Machine-learning estimates (not first-principles results):

La2Y3Ir2 [C2/m, monoclinic] / ML-r2SCAN / elastic shear modulus 23.9 GPa